| formula | symmetry | theory | estimated bandgap [eV] |
|---|---|---|---|
| Ba$_3$BeAl$_2$GeSe$_8$ | I$\bar{4}$2m, no. 121 | ML-r2SCAN meta-GGA | 2.24 |
| La3Mn2N5 | Immm | ML-r2SCAN meta-GGA | 0.00 |
| EuNb$_2$SnF$_{12}$ | I4/mmm, no. 139 | ML-r²SCAN+U | 0.03 |
| Y$_{12}$Cu$_6$In | Im$\bar{3}$, no. 204 | ML-r2SCAN meta-GGA | 0.00 |